Calculated results with some random noise added

## wurtzite GaN, F on the N site beside C replacing a N atom
approximate HSE06 results
pair binding energy at total charge +2: 0.18 eV

## alpha-Al2O3 (R-3c), Ga replacing an Al atom paired with a V_Al vacancy
approximate HSE06 results
remark: Ga_Al–v_Al can rearrange into a lower defect; v_Al can rearrange into a lower defect
binding energy (positive if they attract) (Ga_Al(0) + v_Al(-1) → Ga_Al–v_Al(-1)): 0.21 eV

## h-BN, nearest-neighbor pair of C in place of one N atom and C in place of one N atom
approximate HSE06 results
reaction energy gain for C_N(0) + C_N(+1) → C_N–C_N(+1): -0.04 eV

## 2H-WSe2, 1NN complex of a single H interstitial with the N-on-Se substitution
approximate HSE06 results
binding energy (positive if they attract) (between neutral defects): 3.36 eV

## rock-salt MgO, empty O lattice site directly beside the Na-on-Mg substitution
approximate HSE06 results
binding energy for all-neutral constituents: 4.42 eV

## 3C-SiC (F-43m), first-neighbour pair formed by the C monovacancy and the B-on-C substitution
approximate HSE06 results
pair binding energy (B_C(-1) + v_C(+2) → B_C–v_C(+1)): 1.41 eV

## rutile GeO2, nearest-neighbour pair of the H_i defect and the V_Ge defect
approximate HSE06 results
remark: the host may rearrange around v_Ge–H_i(0); v_Ge–H_i can rearrange into a lower defect; v_Ge(0) can rearrange into a lower defect; the host may rearrange around v_Ge(0); v_Ge can rearrange into a lower defect
binding energy, neutral complex from neutral partners: 4.27 eV

## β-Si3N4, complex of substitutional P on the Si site and one P atom in place of a host Si atom at nearest-neighbour separation
approximate HSE06 results
binding energy (positive if they attract) (Fermi level at the valence band's top): -1.18 eV

## rutile SnO2 (P42/mnm), Al at a Sn site paired with Sb on the Sn site
approximate HSE06 results
association energy for Al_Sn(0) + Sb_Sn(+1) → Al_Sn–Sb_Sn(+1): 0.36 eV

## monoclinic ZrO2, Sc_Zr-Y_Zr complex
approximate HSE06 results
binding energy of the -2 complex: -0.02 eV

## cubic CdTe, substitutional As on the Te sublattice paired with the Cd vacancy
approximate HSE06 results
remark: the host may rearrange around As_Te–v_Cd(0); As_Te–v_Cd can rearrange into a lower defect
binding energy with pair and constituents neutral: 0.01 eV

## monoclinic HfO2, Si on Hf's site next to Ti on Hf's site
approximate HSE06 results
binding energy of the -2 complex: 0.39 eV

## β-Ga2O3 (C2/m), complex of S in place of one O atom and an extra, interstitial O atom
approximate HSE06 results
binding energy (positive if they attract) (S_O(0) + O_i(-2) → S_O–O_i(-2)): -0.32 eV

## zinc-blende GaAs (F-43m), O occupying one As site adjacent to B at a site normally held by Ga
approximate HSE06 results
energy released by the reaction B_Ga(0) + O_As(+1) → B_Ga–O_As(+1): 0.15 eV

## α-quartz SiO2, Hf on Si's site next to Hf on Si's site
approximate HSE06 results
charge-neutral pair binding energy: -0.06 eV

## diamond cubic Si (Fd-3m), Al on Si's site next to As on Si's site
approximate HSE06 results
E_B (neutral): 1.47 eV

## germanium, C_Ge-Si_Ge pair
approximate HSE06 results
binding energy when E_F lies at the valence band's top: 0.08 eV

## wurtzite AlN (P63mc), complex of Hf substituting for Al and Hf substituting for Al
approximate HSE06 results
charge-conserving binding energy for Hf_Al(-1) + Hf_Al(-1) → Hf_Al–Hf_Al(-2): 1.37 eV

## zircon-type ZrSiO4, nearest-neighbor pair of interstitial H and P in place of one Si atom
approximate HSE06 results
association energy for P_Si(-1) + H_i(-1) → P_Si–H_i(-2): 0.38 eV

## crystalline InGaZnO4, with Ga and Zn ordered in rows, O interstitial beside Sn substituting for In
approximate HSE06 results
binding energy (positive if they attract) (Sn_In(+1) + O_i(+1) → Sn_In–O_i(+2)): -0.94 eV

## bixbyite Sc2O3, complex of an oxygen vacancy and a vacant scandium site
approximate HSE06 results
binding energy (positive if they attract) (Fermi level at mid-gap): 2.51 eV

## wurtzite BeO, F on O's site next to a vacancy of O
approximate HSE06 results
pair binding energy for a Fermi level at mid-gap: 0.02 eV

## bulk 2H-WS2, nearest-neighbour pair of a vacancy left by a missing W atom and O substituting for S
approximate HSE06 results
energy lowering upon pairing, O_S(0) + v_W(-1) → O_S–v_W(-1): 0.73 eV

## SiGe, ordered as zinc blende (the real alloy is random), substitutional C on the Si site in the first coordination shell of Sn occupying one Ge site
approximate HSE06 results
remark: C_Si–Sn_Ge(0) can rearrange into a lower defect; C_Si(0) can rearrange into a lower defect; Sn_Ge(0) can rearrange into a lower defect
binding energy (positive if they attract) (between neutral defects): 0.37 eV

## zinc-blende ZnS, Cl on the S site paired with a Zn vacancy
approximate HSE06 results
Fermi-level-dependent binding energy at mid-gap: 1.56 eV

## ZnTe (F-43m), N-on-Te substitution next to N occupying one Te site
approximate HSE06 results
remark: a lower state of N_Te–N_Te(-1) may be missing
E_B (neutral): -0.19 eV

## cubic Y2O3 (Ia-3), single Ge atom replacing Y and the Ca_Y substitutional defect side by side
approximate HSE06 results
remark: some electrons of Ca_Y–Ge_Y(-4) may be the host's own; some electrons of Ge_Y(-3) may be the host's own
binding energy (positive if they attract) (Fermi level at the conduction band's bottom): -0.64 eV

## zinc-blende GaP, complex of an O_P substitution and a H_i interstitial
approximate HSE06 results
binding energy with the Fermi level at mid-gap: 1.83 eV

## HfZrO4 (Pc), 1NN complex of the C-on-O substitution with Y on the Hf sublattice, an ordered alloy
approximate HSE06 results
binding energy associated with C_O(+2) + Y_Hf(-1) → C_O–Y_Hf(+1): 0.96 eV

## diamond, B on the C site beside an Al_C substitution
approximate HSE06 results
binding energy (positive if they attract) (Al_C(+1) + B_C(-1) → Al_C–B_C(0)): 2.15 eV

## rhombohedral LaAlO3, Sr_La-V_O pair
approximate HSE06 results
binding energy (positive if they attract) (Sr_La(-1) + v_O(0) → Sr_La–v_O(-1)): 0.15 eV

## zinc-blende GaSb (F-43m), Si_Sb-H_i complex
approximate HSE06 results
binding energy associated with Si_Sb(-1) + H_i(+1) → Si_Sb–H_i(0): 0.95 eV